- magnesium iron oxide (Mg1.2Fe1.8O4): ML-estimated work function ~ 4.87 eV

MnRh2S4 (Fd-3m) is described by an ML-estimated dielectric constant ε_∞ of 8.0.

Mn2As6Pd3O22 is known to have a room-temperature ML-estimated volume per atom of 13.4 Å³ per atom.

Sr5Nb2Zn3Ge3O19 sample notes — ML-estimated highest zone-centre phonon frequency should be 868 cm⁻¹.

The standard ML-estimated Debye temperature of copper silver oxide (Cu0.8Ag0.2O) is 182 K.

Does anyone have the ML-estimated volume per atom of Al2WSe2O10 [Pnma, #62] handy?
It's 11.80 Å³.

The ML-estimated mean atomic volume of Cs3SiH7 at room temperature is 20.4 Å³.

Recall: the ML-estimated formation energy of Al1.79Cu0.21Nb intermetallic [P63/mmc, #194] is -0.49 eV per atom.